Rb2CaCl2Br2 [I4/mmm] / ML-r²SCAN+rVV10 / electron mass (in the ab plane): 0.39 m_e
PdCrHfO6 [P42nm] / ML-r²SCAN / electron mass (in the ab plane): 5.9 m_e
K2Sn(NH2)6 [P-3] / ML-r²SCAN+rVV10 / electron mass (in the ab plane): 0.43 m_e
KRb2HgH5 [I4/mcm] / ML-r²SCAN / electron mass (in the ab plane): 0.79 m_e
Ag2Al2As2O7 [P-3m1] / ML-r²SCAN / electron mass (in the ab plane): 0.65 m_e
Rb3TlCl4 [I4/mmm] / ML-r²SCAN+rVV10 / electron mass (in the ab plane): 0.43 m_e
La2Co2O3S2 [I4/mmm] / ML-r²SCAN / electron mass (in the ab plane): 5.6 m_e
Ba3LiUS6 [R-3c] / ML-r²SCAN+rVV10 / electron mass (in the ab plane): 6.7 m_e
CsRb2Be2Cl7 [I4/mmm] / ML-r²SCAN+rVV10 / electron mass (in the ab plane): 0.43 m_e
Na2TeH2Cl4 [I4/m] / ML-r²SCAN+rVV10 / electron mass (in the ab plane): 1.56 m_e
CsEuCr2O8 [P-3m1] / ML-r²SCAN / electron mass (in the ab plane): 11.3 m_e
Mg30AlPbO32 [P4/mmm] / ML-r²SCAN / electron mass (in the ab plane): 0.71 m_e
BiCu2GaSe4 [I-42m] / ML-r²SCAN+rVV10 / electron mass (in the ab plane): 0.49 m_e
MoTiTa2O10 [P-4m2] / ML-r²SCAN+rVV10 / electron mass (in the ab plane): 0.78 m_e
MgB12H12 [R-3] / ML-r²SCAN / electron mass (in the ab plane): 0.92 m_e
Fr2EuGe2Te2Cl8 [P42/m] / ML-r²SCAN+rVV10 / electron mass (in the ab plane): 1.27 m_e